A fitted model's guesses for materials that may not exist (not simulated directly)

We ran ML-BEEF-vdW, on RPBE's structures on the (001) facet of CoLa4Ni in P21/m and found that its H adsorption energy (BEEF-vdW) is -0.69 eV. We ran ML-r2SCAN on a neutral Cu vacancy in LaCe2Cu2Ir7 in P-3m1 (Cu-rich) and found that its defect formation energy is 1.04 eV. When Tc3Ta deposited on a-ZrO2 is calculated with ML-r2SCAN (remark: a learned potential made the glass), the work of separation with slabs frozen at the interface geometry is 2.98 J m⁻². When amorphous SiO2–B2O3 (86.4 mol% SiO2, 13.6 mol% B2O3) is calculated with ML-r2SCAN+rVV10 (remark: a learned potential made the glass), the density (d) is 2.12 g/cc. When the (102) surface of Li2BeCl4 in I-4 is calculated with ML-r2SCAN+rVV10, the surface formation energy is 0.35 J m⁻². When amorphous Ti22Se62S16 (at.%) is calculated with ML-r2SCAN with HSE06's shift (remark: a learned potential made the glass; this method failed a lab check), the estimated E_Tauc is 1.46 eV. When the NaNbO3/Ba0.5Sr0.5Zr0.75Sn0.25O3 heterojunction on a (001) Ba0.5Ca0.5HfO3 substrate is calculated with an ML model of a dielectric-dependent hybrid+SOC (remark: this method failed a lab check), the barrier height for holes going from NaNbO3 to Ba0.5Sr0.5Zr0.75Sn0.25O3 is 0.77 eV. We ran an ML model of a learned potential on amorphous Ta52Si39Ti9 oxynitride with 40% N and found that its mass per unit volume is 5.61 g/cc. When monolayer HfSe2 on Sn(100) is calculated with ML-r2SCAN+rVV10 with HSE06 band edges (remark: this method failed a lab check), the Schottky barrier Φ_n is 0.23 eV. When CrGeO5 in P4/n is calculated with ML-r2SCAN+rVV10, the B_0 is 46.1 GPa. We ran ML-r2SCAN on amorphous Ta68Si21La11 oxynitride with 10% N (remark: a learned potential made the glass) and found that its estimated band gap E_g including band-tail states is 3.18 eV. We ran ML-r2SCAN on SrAgCuSiSe4 in I-4 and found that its r2SCAN electronic dielectric constant is 7.14. We ran ML-r2SCAN+rVV10 with HSE06 band edges on the GaTe monolayer/Zn(0001) interface (remark: this method failed a lab check) and found that its Schottky barrier Φ_n is 0.61 eV. When Li3AlCrO5 in Pna21 is calculated with ML-r2SCAN+U (remark: without LO-TO splitting), the highest Γ-point phonon frequency is 871 cm⁻¹. We ran ML-RPBE on the (100) facet of As2AuTe in P2/m and found that its OH adsorption energy (RPBE) is 0.59 eV. When the (11-20) facet of AlCsN5Si2Ta in P3m1 is calculated with ML-r2SCAN+rVV10, the WF is 3.42 eV. When InPt on amorphous HfO2 is calculated with ML-r2SCAN (remark: a learned potential made the glass), the work of separation with slabs frozen at the interface geometry is 0.90 J m⁻². We ran ML-r2SCAN on Al3Au4Cr3F30 in R-3 and found that its estimated E_gap is 1.15 eV. When WC on GaN(10-10) is calculated with ML-r2SCAN with HSE06 band edges (remark: this method failed a lab check), the Schottky barrier Φ_n is 0.90 eV. When rhodium at the calcium position in Ca2Si in Pnma (Δμ at the growth limit of lowest defect ΔH_f) is calculated with ML-r2SCAN with HSE06 band edges (remark: further charges may be stable), the formation energy ΔE_f with the Fermi level at the center of the bandgap is 2.15 eV. We ran ML-r2SCAN on amorphous W68Cu13Ni19 (remark: a learned potential made the glass) and found that its formation energy is 0.35 eV per atom. When Co/Sn site exchange in Co3Se2Sn2 in R-3m (charge: 0) is calculated with ML-r2SCAN, the ΔE for site exchange of a nearby atom pair is 3.86 eV. We ran ML-r2SCAN+rVV10 with HSE06 band edges on Os(0001) on a MgO(001) substrate and found that its Schottky barrier Φ_n is 4.27 eV. We ran ML-r2SCAN on a learned potential's paths on migration of the strontium vacancy in AgPd8Sr3 in P42/mnm (path: the easiest) and found that its E_m is 1.36 eV. We ran ML-r2SCAN on a neutral strontium vacancy defect in Bi12O25Sr8 in Pmm2 (Sr-rich) and found that its defect formation energy is 6.55 eV. When AsBr6K2Tl in R3 is calculated with ML-r2SCAN+rVV10, the heat of formation is -1.14 eV per atom. When the W(H) alloy at 850 K is calculated with ML-r2SCAN, the grain boundary segregation free energy is -1.37 eV. We ran ML-r2SCAN on CeNbPd in R3m and found that its free-carrier plasma frequency is 2.81 eV. When the (100) surface of CaSnO3 in Pm-3m is calculated with an ML model of the study of adsorption in HSE06 (starting from r2SCAN's structures), the OH adsorption energy (HSE06) is 0.94 eV. We ran ML-r2SCAN on a learned potential's paths on O_i migration in Ba3O9Sm4 in R-3c (path: the easiest) and found that its E_m is 1.23 eV. We ran ML-r2SCAN on Er3GaS6 in Cmc21 and found that its r2SCAN electronic dielectric constant is 6.00. When MoSe5Sn in P1 is calculated with ML-r2SCAN+rVV10, the heat of formation is -0.44 eV per atom.